We used a machine-learned model to estimate what the named method would give for every value below; these are not calculations or measurements. Some random noise has been added.

The short answer is that the estimated HSE06 hybrid DFT incremental interstitial binding energy for a vacancy with three In on neighbouring lattice sites in Si with an interstitial carbon atom attached (remark: all defects neutral) is 3.4 eV.
Next is a defect pair of a Sn substitutional on Ti and a Zn interstitial in tetragonal SrTiO3 (I4/mcm), where estimated HSE06 hybrid DFT puts the binding energy (positive if they attract) (between neutral defects) at 0.9 eV.
Density functional theory with estimated HSE06 hybrid DFT puts the total binding energy (energy released on assembling the neutral cluster from isolated neutral defects) for a cluster of two N substituted next to a vacancy in diamond cubic Si (Fd-3m) at about 5.15 eV.
Q: What is the estimated HSE06 hybrid DFT interstitial detachment energy (cost of moving the added interstitial far from the cluster, all species neutral) for a vacant site bordered by four Al in substitutional positions in diamond cubic elemental silicon with an interstitial gold atom attached? A: 3.8 eV.
Result for the tungsten-arsenic pair (Wᵢ–As_{Ge}) in zinc-blende SiGe (modeled as an ordered alloy), estimated HSE06 hybrid DFT level, pairing energy (neutral pair from neutral constituents, > 0 is attractive): about 0.4 eV.
We consider Au(001) on ZnF2(110) (rutile structure) with an amount of zirconium equivalent to 0.92 ML between them (remark: this method failed a lab check: a work of adhesion's change between two substrates), for which the estimated r2SCAN+rVV10 relaxed work of adhesion is 2.4 J m⁻².
Estimated r2SCAN meta-GGA predicts the segregation energy (energy change on moving the dopant from inside the semiconductor to its most stable interface site) for the Ti_i defect at the buried interface of Hf5Ge3-covered SiGe(001) (remark: an idealized interface) to be about -2.3 eV.
Using estimated r2SCAN+rVV10, we find that the relaxed separation work for an overlayer of Y(0001) on HfC(001) (rock salt structure) with hydrogen at 1.22 monolayer coverage at the buried interface (remark: this method has passed no lab check, and failed one on pairs that react) is 2.6 J m⁻².
The estimated HSE06 hybrid DFT number for the association energy (neutral pair from neutral constituents, > 0 is attractive) of Ag on In's site next to interstitial Mn in bixbyite In2O3 (Ia-3) is 3.9 eV.
With exchange and correlation described by estimated HSE06 hybrid DFT, the association energy (energy released on pairing) for neutral pair from neutral constituents for Pd on Zn's site next to interstitial H in ZnTe (F-43m) is about 1.8 eV.
Density functional theory with estimated r2SCAN meta-GGA puts the energy of segregation (dopant at the optimal interface site minus dopant in the semiconductor) for the tellurium-on-Si substitution in the interfacial region of amorphous Dy0.9Si0.1O1.55/SiGe(001) (remark: an idealized interface; a learned potential made the glass) at -1.1 eV.
With exchange and correlation described by estimated r2SCAN meta-GGA, the interfacial segregation energy for nitrogen on the Si sublattice at the LaNi3/Si(111) interface (remark: an idealized interface) is -2.95 eV.
Property: pairing energy (neutral pair from neutral constituents, positive means attraction); system: an antimony–selenium defect pair (Sb_N–Se_N) in beta-Si₃N₄; estimated HSE06 hybrid DFT value: about 1.1 eV.
Our estimated r2SCAN meta-GGA estimate of the interfacial work of separation (both surfaces relaxed, impurity retained by the one that binds it more strongly) for NiAl(110) deposited over hydrogen impurities at 8.7e14 cm⁻² on HfN(001) (rock salt structure) (remark: not checked against measurements) is 1.0 J m⁻².
We consider a substitutional carbon atom at the boundary between Ge(001) and a film of Ni2Ge (Co2Si type) (remark: an idealized interface), for which the estimated r2SCAN meta-GGA segregation energy per dopant atom is -0.75 eV.
